compound	functional	remark	work of separation [J/m²]
Nb(110) on Pt2Si(112) (ThH2 structure)	ML-r2SCAN+rVV10	this method failed a lab check	4.20
Sb(0001) coating on CaF2(111) (fluorite structure)	ML-r2SCAN+rVV10	this method failed a lab check	0.20
Pb(111) on LiYF4(101) (scheelite structure)	ML-r2SCAN+rVV10	this method failed a lab check	0.27
Os(0001) coating on MgB2(10−11) (aluminium diboride structure)	ML-r2SCAN+rVV10	this method failed a lab check	3.85
Au(111) coating on B-terminated VB2(0001) (aluminium diboride structure)	ML-r2SCAN+rVV10	this method failed a lab check	2.31
NiAl(110) coating on Zr-terminated ZrB2(0001) (aluminium diboride structure)	ML-r2SCAN+rVV10	this method failed a lab check	4.00
Sb(0001) coating on MoN-terminated MoN(11−20) (δ-MoN structure)	ML-r2SCAN+rVV10	this method failed a lab check	1.36
Sr(001) coating on SrMoO4(001) (scheelite structure)	ML-r2SCAN+rVV10	this method failed a lab check	1.04
NiAl(110) on Nb2O5(110) (B-type pentoxide structure)	ML-r2SCAN+rVV10	this method failed a lab check	1.03
Ni(111) coating on ZnGa2O4(001) (spinel structure)	ML-r2SCAN+rVV10	this method failed a lab check	1.46
Os(0001) coating on MgGa2O4(001) (spinel structure)	ML-r2SCAN+rVV10	this method failed a lab check	1.08
Pt(111) on Ta-ended Ta2N(0001) (ε-Fe2N structure)	ML-r2SCAN+rVV10	this method failed a lab check	6.21
RuAl(110) on TaN(110) (rock salt structure)	ML-r2SCAN+rVV10	this method failed a lab check	4.15
Bi(0001) on YF3(111) (β-YF3 structure)	ML-r2SCAN+rVV10	this method failed a lab check	0.26
Cr(110) coating on NbSi2(11−21) (C40 structure)	ML-r2SCAN+rVV10	this method failed a lab check	4.02
TiN(001) on Mo-ended Mo2B(001) (CuAl2 structure)	ML-r2SCAN+rVV10	this method failed a lab check	3.11
Ni(111) coating on W-terminated W2B(001) (CuAl2 structure)	ML-r2SCAN+rVV10	this method failed a lab check	5.55
La(001) coating on TiO2(101) (anatase structure)	ML-r2SCAN+rVV10	this method failed a lab check	2.18
RuAl(110) coating on BaWO4(101) (scheelite structure)	ML-r2SCAN+rVV10	this method failed a lab check	0.57
Na(110) coating on In2O3(110) (bixbyite structure)	ML-r2SCAN+rVV10	this method failed a lab check	1.56
Sn(100) coating on CoSi2(111) (fluorite structure)	ML-r2SCAN+rVV10	this method failed a lab check	1.72
TiAl(101) coating on TaN-terminated Ta2N(−12−11) (ε-Fe2N structure)	ML-r2SCAN+rVV10	this method failed a lab check	3.80
Pb(001) coating on Zr-terminated ZrB2(0001) (aluminium diboride structure)	ML-r2SCAN+rVV10	this method failed a lab check	2.54
Bi(0001) coating on WC-terminated W2C(110) (ζ-Fe2N structure)	ML-r2SCAN+rVV10	this method failed a lab check	1.62
Ag(001) coating on Mg-terminated KMgF3(001) (cubic perovskite structure)	ML-r2SCAN+rVV10	this method failed a lab check	0.47
Co(0001) on TaSi2(0001) (C40 structure)	ML-r2SCAN+rVV10	this method failed a lab check	4.69
Sn(100) coating on Ta3N5(110) (pseudobrookite structure)	ML-r2SCAN+rVV10	this method failed a lab check	0.80
Ag(001) coating on TaSi2(11−21) (C40 structure)	ML-r2SCAN+rVV10	this method failed a lab check	2.22
CuAu(101) coating on LaAlO3(10−14) (rhombohedral perovskite structure)	ML-r2SCAN+rVV10	this method failed a lab check	1.01
Os(0001) on CeO2(110) (fluorite structure)	ML-r2SCAN+rVV10	this method failed a lab check	1.75
Cd(0001) coating on Mo2N(100) (anti-anatase structure)	ML-r2SCAN+rVV10	this method failed a lab check	1.88
TiN(001) coating on LaScO3(001) (orthorhombic perovskite structure)	ML-r2SCAN+rVV10	this method failed a lab check	1.30